Rough figures, taken from calculations and perturbed at random

Task: estimate the approximate HSE06 result for the N_{O}–Sr_{Hf} complex in ferroelectric orthorhombic HfO2.
Answer: (-/2-) double acceptor level below the conduction band 2.96 eV